Machine-learning estimates, not calculations

With surrogate r²SCAN+rVV10, we obtain for a Gd2BiO2 (103) (I4/mmm)/Ir3Si4 (100) (Pnma) stack an ideal work of separation (W_sep) of 1.79 J/m².
With surrogate r²SCAN+rVV10, we obtain for a ZrPtGe (101) (Pnma)/ZrIr3 (100) (Pm-3m) stack an ideal work of separation (W_sep) of 4.95 J/m².
With surrogate r²SCAN+rVV10, we obtain for a TaGe2 (10-10) (P6_222)/TiAl (101) (P4/mmm) stack an ideal work of separation (W_sep) of 3.37 J/m².
With surrogate r²SCAN+rVV10, we obtain for a TiS3 (001) (P2_1/m)/RuGe (100) (P2_13) stack an ideal work of separation (W_sep) of 1.18 J/m².
Calculations on a PbSe (110) (Fm-3m)/Mg2Ge (110) (Fm-3m) stack with surrogate r²SCAN+rVV10 yield an ideal work of separation (W_sep) of 1.2 J/m².
With surrogate r²SCAN+rVV10, we obtain for a Ti3SiC2 (10-12) (P6_3/mmc)/TaB2 (10-12) (P6/mmm) stack an ideal work of separation (W_sep) of 4.3 J/m².
With surrogate r²SCAN+rVV10, we obtain for a NbIr3 (111) (Pm-3m)/La10Si8O3 (10-10) (P6/mmm) stack an ideal work of separation (W_sep) of 3.34 J/m².
Calculations on P-3m1 MgAl2C2(0001) on I4/mmm Bi2O2Se(101) with surrogate r²SCAN+rVV10 yield an ideal work of separation (W_sep) of 1.04 J/m².